According to ML-r²SCAN+rVV10, Sr11H11NO5Mg (P-1) has a volume of 16.4 Å³/atom. According to ML-r²SCAN+rVV10, Cs<sub>4</sub>K<sub>5</sub>Rb<sub>6</sub>Tl<sub>3</sub>In<sub>2</sub>Cl<sub>30</sub> (C2/c, No. 15) has a formation energy with spin-orbit coupling of -1.87 eV/atom. According to ML-r²SCAN+rVV10, glassy As–Te–S (33 at.% As, 32 at.% Te and 35 at.% S) (remark: a learned potential made the glass) has a mean coordination of 2.4. At the ML-r²SCAN+rVV10 level, Ba<sub>14</sub>Zn<sub>3</sub>AgPt<sub>3</sub>Rh<sub>7</sub> (P-6m2, No. 187) shows a Debye temperature of 146 K. According to ML-DFT (r2SCAN), Ti<sub>3</sub>C<sub>5</sub> (P4/nmm, No. 129) has a Young's modulus of 351 GPa. According to ML-DFT (r2SCAN), Ca<sub>3</sub>As<sub>4</sub> (Fdd2, No. 43) (evaluated at temperature T = 300 K) has a tunnelling percent of conductivity of 8.9. According to ML-DFT (r2SCAN), AuPd<sub>3</sub>Se<sub>6</sub> (R3, No. 146) has an interband ε2 (2 eV) of 23.0. At the ML-r²SCAN+rVV10 level, emplectite (BiCuS<sub>2</sub>) (evaluated at temperature T = 300 K) shows a lattice thermal conductivity in 100 nm grains of 1.60 W/(m K).